Machine-learning estimates, not calculations

surrogate r2SCAN+rVV10 run on Zr5Al3C(10-10)/Fe(100) stack finished: ideal work of separation (W_sep) = 4.1 J m⁻²
surrogate r2SCAN+rVV10 run on Fm-3m Co(110) on Ia-3 In2O3(110) (remark: this method failed a lab check: work of separation) finished: ideal work of separation (W_sep) = 2.4 J m⁻²
surrogate r2SCAN+rVV10 run on F-43m GaAs(110) on Cmc21 Ge2ON2(110) finished: ideal work of separation (W_sep) = 0.9 J m⁻²
surrogate r2SCAN+rVV10 run on Sn(100) on V2C(110) (ζ-Fe2N structure) (remark: this method has passed no lab check, and failed one on pairs that react) finished: separation work = 2.7 J m⁻²
surrogate r2SCAN+rVV10 run on P63/mmc Re(10-10) on Fm-3m KH(100) (remark: this method failed a lab check: work of separation) finished: ideal work of separation (W_sep) = 1.2 J m⁻²
surrogate r2SCAN+rVV10 run on RuO2(100)/BaCl2(001) stack (remark: this method failed a lab check: work of separation) finished: ideal work of separation (W_sep) = 0.5 J m⁻²
surrogate r2SCAN+rVV10 run on PbTe(100)/InGaAs2(100) [zincblende (110)] stack finished: ideal work of separation (W_sep) = 0.4 J m⁻²
surrogate r2SCAN+rVV10 run on Nb3B4(001)/AgCl(110) stack (remark: this method failed a lab check: work of separation) finished: ideal work of separation (W_sep) = 2 J m⁻²
surrogate r2SCAN+rVV10 run on Ba2SnO4(001)/InN(10-10) stack finished: ideal work of separation (W_sep) = 0.8 J m⁻²
surrogate r2SCAN+rVV10 run on hexagonal NbN(10-10)/CuAlTe2(110) stack (remark: this method failed a lab check: work of separation) finished: ideal work of separation (W_sep) = 0.7 J m⁻²
surrogate r2SCAN+rVV10 run on Fm-3m ZrB12(100) on R-3 MgTiO3(01-12) (remark: this method failed a lab check: work of separation) finished: ideal work of separation (W_sep) = 2.4 J m⁻²
surrogate r2SCAN+rVV10 run on Pt(001)/rock salt-type HfC(001) (remark: this method has passed no lab check, and failed one on pairs that react) finished: separation work = 4 J m⁻²